## Ba2SeOF4 (#11)
ML-r2SCAN+rVV10 shifted to the HSE06 gap results
Abbe number V_d: 38.7

## boron arsenate (100) on molybdenum diselenide (0001)
ML-r2SCAN+rVV10 with HSE06 band edges results
conduction-band edge of BAsO4 above that of MoSe2: -0.31 eV